These calculated values have been blurred a little, so none is exact.

We consider a defect pair of a titanium dopant on a silicon site and silicon on the carbon site in 4H-carborundum (#186), for which the approximate HSE06 metastable transition level ε(3+/2+) measured down from the CBM is 2.4 eV.
The approximate HSE06 prediction for the metastable transition level ε(2+/+) measured down from the CBM of F on O's site next to S on O's site in beta-Ga2O3 (C2/m) is 3.55 eV.
The short answer is that the approximate HSE06 metastable transition level ε(-/2-) measured down from the CBM for a defect pair of interstitial hydrogen and a boron dopant on a silicon site in α-quartz silicon dioxide (#154) (remark: B_Si–H_i(-2) is lower with its parts further apart; the host may rearrange around B_Si–H_i(-2)) is about 2.03 eV.
Estimated metastable transition level ε(0/-) measured down from the CBM for a defect pair of interstitial hydrogen and a titanium dopant on a silicon site in 4H-carborundum (#186) (approximate HSE06): 1.6 eV.
Checked the approximate HSE06 metastable transition level ε(0/-) measured down from the CBM for a defect pair of interstitial fluorine and a substitutional germanium atom in diamond cubic elemental silicon (#227) and got about 0.3 eV.
Using approximate HSE06, we find that the metastable transition level ε(5+/4+) measured down from the CBM for N on O's site next to P on Si's site in HfSiO4 (I41/amd) (remark: N_O–P_Si(+5) may not be converged) is about 5.64 eV.
Modelling N on O's site next to interstitial Li in monoclinic HfO2 (P21/c) (remark: N_O–Li_i(+5) may not be converged) with approximate HSE06, one finds that the metastable transition level ε(5+/4+) measured down from the CBM is 4.02 eV.
Property: metastable transition level ε(+/0) measured down from the CBM; system: a defect pair of the oxygen vacancy and a germanium dopant on a silicon site in alpha-quartz silicon dioxide; approximate HSE06 value: about 5.70 eV.
Evaluating the metastable transition level ε(+/0) measured down from the CBM for F on O's site next to Ge on Y's site in cubic Y2O3 (Ia-3) with approximate HSE06 gives about 2.43 eV.
For a defect pair of a lanthanum dopant on a hafnium site and a carbon dopant on an oxygen site in ordered Hf₀.₅Zr₀.₅O₂ (#7, ordered mixed crystal) (remark: C_O–La_Hf(+3) may not be converged), the approximate HSE06 metastable transition level ε(3+/2+) measured down from the CBM is 1.9 eV.
Question: For a defect pair of interstitial hydrogen and a nitrogen dopant on an oxygen site in ferroelectric orthorhombic hafnium dioxide, what is the metastable transition level ε(5+/4+) measured down from the CBM in approximate HSE06? Answer: about 5.6 eV.
For a defect pair of interstitial nitrogen and a sulfur dopant on an oxygen site in monoclinic hafnium dioxide (#14) (remark: S_O–N_i(0) can rearrange into a lower defect; S_O–N_i(-1) can rearrange into a lower defect; S_O–N_i can rearrange into a lower defect; a level of S_O–N_i may be missing), the metastable transition level ε(0/-) measured down from the CBM at the approximate HSE06 level of theory is 3.10 eV.
For the metastable transition level ε(2+/+) measured down from the CBM for a sulfur dopant on an oxygen site in monoclinic hafnium dioxide (#14), the approximate HSE06 value is 3.12 eV.
Q: What is the approximate HSE06 metastable transition level ε(+/0) measured down from the CBM for a defect pair of interstitial hydrogen and a silicon dopant on a germanium site in α-quartz germanium oxide? A: about 0.61 eV.
Turning to a carbon dopant on a silicon site in beta-trisilicon tetranitride, the approximate HSE06 metastable transition level ε(0/-) measured down from the CBM amounts to 1.4 eV.
In the approximate HSE06 description of a defect pair of a tin dopant on an indium site and a nitrogen dopant on an oxygen site in indium gallium zinc oxide (#10, ordered mixed crystal) (remark: N_O–Sn_In(+5) may not be converged), the metastable transition level ε(5+/4+) measured down from the CBM is about 1.44 eV.
What does approximate HSE06 give for the metastable transition level ε(+/0) measured down from the CBM of a defect pair of the oxygen vacancy and a silicon dopant on a hafnium site in baddeleyite-type hafnium dioxide? 1.85 eV.
